Zn0.875Mg0.125O/Ga0.4375Al0.5625N heterojunction on GaN(0001) by ML-HSE06 + spin-orbit coupling (remark: this method failed a lab check) => valence band lineup (first layer measured from the second layer) 0.4 eV
monolayer MoSSe (Se side down) contacted by TiS2 by ML-r2SCAN+rVV10 => unrelaxed work of adhesion 0.3 J m-2
Rb2Li2SnN8 (P-3m1), (10-12) surface, from the bulk band edges by ML-HSE => ionization potential (IP) 4.2 eV
Bi4Rh (P4/nbm) by ML-r²SCAN => room-temperature resistivity 75 uOhm cm
film of crystalline HfTa on amorphous HfO2 by ML-r²SCAN (remark: a learned potential made the glass; this method failed a lab check) => effective work function (EWF) 3.6 eV
melt-quenched amorphous Si52C38O10 (at.%, 2.821 g/cm3) by ML-r²SCAN (remark: a learned potential made the glass) => low-frequency dielectric constant 13
In0.5Al0.0625Ga0.4375As/In0.125Al0.875Sb on GaSb(110) by ML-HSE06 + spin-orbit coupling (remark: this method failed a lab check) => conduction band lineup (second layer measured from the first layer) 1.4 eV
LuScTe3 (Pnma) by ML-r2SCAN+rVV10 => compression modulus 45 GPa
Ho2Ir2Li (Immm) by ML-r²SCAN => enthalpy of formation -0.7 eV per atom
YNi5/4H-SiC(0001) by ML-r2SCAN with HSE06 band edges (remark: this method failed a lab check) => n-type Schottky barrier height 1.5 eV
B6Ba2Re (Pbam), (041)-oriented surface by ML-r²SCAN => work function 2.5 eV
La3Se4/GaP(001) by ML-r2SCAN with HSE06 band edges (remark: this method failed a lab check) => n-type Schottky barrier height 0.9 eV
SrSb2O6 (strontium metaantimonate) (P4_2/mnm), (100)-oriented surface by ML-r2SCAN+rVV10 => ionization potential (IP) 7.5 eV
melt-quenched amorphous Mg0.51Si0.43Sc0.06O1.251N0.139 by ML-r²SCAN (remark: a learned potential made the glass) => ΔE_form -2.8 eV per atom
FeMg2O6Ta (P2_1/m), (10-1)-oriented surface by ML-r²SCAN => ionization potential (IP) 5.7 eV
melt-quenched amorphous Si14Te77S9 (at.%) by ML-r2SCAN with HSE06's shift (remark: a learned potential made the glass; this method failed a lab check) => predicted Tauc band gap 0.7 eV
CaZrSe3 (calcium zirconium selenide) (Pnma) by ML-HSE06 + spin-orbit coupling => effective hole mass 0.5 mₑ
bilayer LiTeI by ML-r2SCAN+rVV10 (remark: this method failed a lab check) => reversible work of separation per unit interface area 0.25 J m-2
melt-quenched amorphous (SiO2)0.57(B2O3)0.117(SrO)0.201(TiO2)0.112 by ML-r²SCAN (remark: a learned potential made the glass) => low-frequency dielectric constant 6.6
melt-quenched amorphous (TeO2)0.81(SiO2)0.19 by ML-r2SCAN+rVV10 (remark: a learned potential made the glass) => mass density 5.1 g/cm3
Cu2GeInTe5Zn (P2_1), interstitial copper (Cu(i)) diffusion, ion charge: 1, path: the easiest by ML-r2SCAN on a learned potential's paths => activation barrier for hopping 0.2 eV
Br15Cl5Cs8I4Sn8 (P4_32_12) by ML-r2SCAN+rVV10 => G-modulus 8 GPa
GeO6Ti2 (Cc) by ML-r²SCAN => electron band mass 3 mₑ
Ag2GeS2Se (Cmc2_1) by ML-r²SCAN => total (electronic + ionic) dielectric constant 11